# ML estimates for possibly hypothetical materials (not first-principles results)

LaCuOS(001) on top of Te(10-10) was studied in ML-r2SCAN+rVV10 with HSE06 band edges, where its valence band offset ΔE<sub>v</sub> (positive if lower in Te) equals -0.2 eV. AlN(10-10) on top of Y<sub>2</sub>Ti<sub>2</sub>O<sub>7</sub>(100) was studied in ML-r2SCAN+rVV10 with HSE06 band edges, where its valence band offset ΔE<sub>v</sub> (positive if lower in Y<sub>2</sub>Ti<sub>2</sub>O<sub>7</sub>) equals 1.2 eV. Within ML-r2SCAN+rVV10 with HSE06 band edges, RbAgO(100) on top of Ba<sub>3</sub>As<sub>2</sub>O<sub>8</sub>(0001) is found to have a valence band offset ΔE<sub>v</sub> (positive if lower in Ba<sub>3</sub>As<sub>2</sub>O<sub>8</sub>) of 1.8 eV. Within ML-r2SCAN+rVV10 with HSE06 band edges, CeO<sub>2</sub>(110) on top of InGaAs<sub>2</sub>(100) [zincblende (110)] is found to have a valence band offset ΔE<sub>v</sub> (positive if lower in InGaAs<sub>2</sub>) of -2.7 eV. NaMgF<sub>3</sub>(010) on top of Ca<sub>4</sub>Al<sub>6</sub>O<sub>13</sub>(100) was studied in ML-r2SCAN+rVV10 with HSE06 band edges, where its valence band offset ΔE<sub>v</sub> (positive if lower in Ca<sub>4</sub>Al<sub>6</sub>O<sub>13</sub>) equals -2.4 eV. Within ML-r2SCAN+rVV10 with HSE06 band edges, Cmc21 Bi2SiO5(100) on P-3m1 ZrSe2(0001) is found to have a valence band offset ΔE<sub>v</sub> (positive if lower in ZrSe<sub>2</sub>) of -2.0 eV. P42/mnm MgTa2O6(101) on P42/mnm TiO2(110) was studied in ML-r2SCAN+rVV10 with HSE06 band edges, where its valence band offset ΔE<sub>v</sub> (positive if lower in TiO<sub>2</sub>) equals -0.2 eV. Within ML-r2SCAN+rVV10 with HSE06 band edges, Li<sub>2</sub>O(111) on top of K<sub>2</sub>S(110) is found to have a valence band offset ΔE<sub>v</sub> (positive if lower in K<sub>2</sub>S) of -0.5 eV. Within ML-r2SCAN+rVV10 with HSE06 band edges, Cs<sub>2</sub>O(0001) on top of Cu<sub>2</sub>HgSiTe<sub>4</sub>(110) is found to have a valence band offset ΔE<sub>v</sub> (positive if lower in Cu<sub>2</sub>HgSiTe<sub>4</sub>) of 0.2 eV. Within ML-r2SCAN+rVV10 with HSE06 band edges, RuSi(110) on top of SiGe(110), fit 2 is found to have a valence band offset ΔE<sub>v</sub> (positive if lower in SiGe) of 0.1 eV. Within ML-r2SCAN+rVV10 with HSE06 band edges, AgCuS(001) on top of AlSb(111)B is found to have a valence band offset ΔE<sub>v</sub> (positive if lower in AlSb) of -0.1 eV. Within ML-r2SCAN+rVV10 with HSE06 band edges, ErAuSn(110) on top of K<sub>3</sub>AuO(100) (remark: 4f levels left out) is found to have a valence band offset ΔE<sub>v</sub> (positive if lower in K<sub>3</sub>AuO) of 1.4 eV. Sc<sub>2</sub>Se<sub>3</sub>(001) on top of PrAlO<sub>3</sub>(10-14) was studied in ML-r2SCAN+rVV10 with HSE06 band edges (remark: 4f levels left out), where its valence band offset ΔE<sub>v</sub> (positive if lower in PrAlO<sub>3</sub>) equals 2.7 eV. Within ML-r2SCAN+rVV10 with HSE06 band edges, LaCuO<sub>2</sub>(01-12) on top of GaAs(100), fit 2 is found to have a valence band offset ΔE<sub>v</sub> (positive if lower in GaAs) of -2.0 eV. Within ML-r2SCAN+rVV10 with HSE06 band edges, BaMgF<sub>4</sub>(010) on top of CaWO<sub>4</sub>(001) is found to have a valence band offset ΔE<sub>v</sub> (positive if lower in CaWO<sub>4</sub>) of -1.9 eV. Within ML-r2SCAN+rVV10 with HSE06 band edges, Sc<sub>2</sub>O<sub>3</sub>(100) on top of SiO<sub>2</sub>(001) [P4<sub>1</sub>2<sub>1</sub>2] is found to have a valence band offset ΔE<sub>v</sub> (positive if lower in SiO<sub>2</sub>) of 1.1 eV.